SiO2/HfO2 (amorphous, oxide dipole layer with B/U = 50/50) by ML-r²SCAN (remark: a learned potential made the glass; this method failed a lab check; the HfO2 is largely crystalline) => change in threshold voltage -0.282 V